Surrogate-model predictions:

crystal & symmetry & method & energy of formation [eV per atom] \\
\hline
orthorhombic europium monosilicide (EuSi) & No. 63 & ML-DFT (r2SCAN) & -0.67 \\
hexagonal In₂Ge & No. 194 & ML-DFT (r2SCAN) & 0.13 \\
LaAg2GaGe & P4/nmm & ML-DFT (r2SCAN) & -0.48 \\
Ba16CeGe7S32 & P4/mmm & ML-PBE0 & -1.70 \\